Estimates from a network trained on simulations for real and hypothetical materials.

With ML-r2SCAN with HSE06's shift, we obtain for a-SiCaBON (27.8 at.% Si, 7.5 at.% Ca, 6.2 at.% B, 31 at.% O and 27.5 at.% N) (remark: a learned potential made the glass; this method failed a lab check) a predicted Tauc-plot optical bandgap of 5.15 eV.

With ML-r2SCAN with HSE06's shift, we obtain for a-Ge-Sb (27 at.% Sb, balance Ge) (remark: a learned potential made the glass; this method failed a lab check) a predicted Tauc-plot optical bandgap of 0.27 eV.